Surrogate-model predictions

Al (100) [Fm3̄m] on PrHg (111) [Pm3̄m] was studied in estimated r²SCAN+rVV10, where its interfacial work of separation equals 1.9 J/m².

Within estimated r²SCAN+rVV10, P42/mnm IrO2(110) on Pmn21 Cu3AsS4(110) (remark: this method failed a lab check: work of separation) is found to have an interfacial work of separation of 1.2 J/m².

Mo₂GaC (0001) [P6₃/mmc] on ZnSb (001) [Pbca] was studied in estimated r²SCAN+rVV10 (remark: this method failed a lab check: work of separation), where its interfacial work of separation equals 2.8 J/m².

Within estimated r²SCAN+rVV10, BaAg₂ (011) [Imma] on ZnSe (110) [F4̄3m] (remark: this method failed a lab check: work of separation) is found to have an interfacial work of separation of 0.9 J/m².

Within estimated r²SCAN+rVV10, PbF₂ (110) [Fm3̄m] on Ba₂CaWO₆ (112) [I4/m] is found to have an interfacial work of separation of 1.3 J/m².

Im-3m W(111) on Pm-3m ErMg(111) was studied in estimated r²SCAN+rVV10, where its interfacial work of separation equals 3.6 J/m².

Within estimated r²SCAN+rVV10, Co₂MnGe (110) [Fm3̄m] on ZnGeN₂ (010) [Pna2₁] (remark: this method failed a lab check: work of separation) is found to have an interfacial work of separation of 2.3 J/m².

Within estimated r²SCAN+rVV10, Cd (101̄0) [P6₃/mmc] on Bi₂TeO₆ (110) [Cmce] (remark: this method failed a lab check: work of separation) is found to have an interfacial work of separation of 1.5 J/m².